Machine-learning estimates for possibly hypothetical materials (not simulated directly):

compound; symmetry; system; method; ionisation energy [eV]
LiGdTe2; R-3m; (01-12) surface; ML-r2SCAN; 5.30
trigonal BaSn₃O₄(0001) surface; No. 147; -; ML-r2SCAN; 4.69
triclinic Ca₃In₆Sb₂As₅P(101) surface; No. 1; -; ML-r²SCAN+rVV10; 4.55
orthorhombic CsGd₄Cu₉O₁₁(011) surface; No. 52; -; ML-r2SCAN; 3.83